Calculated results with some random noise added

{"compound": "HfO2", "space_group": "Pca21", "system": "Mg on Hf's site next to Sr on Hf's site", "method": "approximate HSE", "remark": "the host may rearrange around Mg_Hf–Sr_Hf(-2)", "transition level above valence band (-2/-4) [eV]": 2.54}